Properties predicted by machine learning for real and hypothetical materials (not first-principles results):

[ML-r²SCAN+U] LiMnAl₂Zn₂O₆ in P1, triclinic: E_f = -2.4 eV per atom
[ML-r²SCAN+rVV10] Si₈H₁₃MnO₇ in P-1, triclinic: E_f = -1.0 eV per atom
[ML-HSE06+D3] Zn₃NiP₄Se₆S₇ in C2/m, monoclinic: E_f = -0.4 eV per atom
[ML-r²SCAN+rVV10] MoO₂F₂ in P2/c, monoclinic: E_f = -2.4 eV per atom
[ML-r²SCAN+U+rVV10] KBe₂MoF₈ (potassium beryllium molybdenum fluoride) in R-3, rhombohedral: E_f = -3.2 eV per atom
[ML-rev-vdW-DF2] SrLu₂SiI₄ in R-3m, rhombohedral: E_f = -1.2 eV per atom
[ML-r2SCAN] intermetallic Mn₃Ni₉In₃Al in Pm-3m, cubic: E_f = -0.2 eV per atom
[ML-HSE06] NaTlZnSiTe₄ in C2/c, monoclinic: E_f = -0.5 eV per atom